Estimates, from a fitted model

For each compound: ML-estimated total thermal conductivity [W/m·K]; ML-estimated shear modulus [gigapascals]; ML-estimated bulk modulus K [GPa]; ML-estimated Young's modulus [gigapascals]; ML-estimated temperature of fusion [K]
CoPO₃ = 4.1 47.2 90 120 1300
Ta₀.₄Nb₁.₆SB = 29 122 210 304 2400
AgGeBiS₄ = 0.52 17.5 38 44.6 990
RbNdIn₆Se₉S₂ = 0.74 14.7 29 38.1 1200
Nb₂.₈₈Ti₀.₁₂Si = 13 92 180 248 2300
ZrHg3S2F6 = 0.76 17.6 39 44.6 920
Ba3GaSb3 = 0.9 18.3 31 45.6 1300
InSeO₃F = 2.2 18.2 34 46.6 980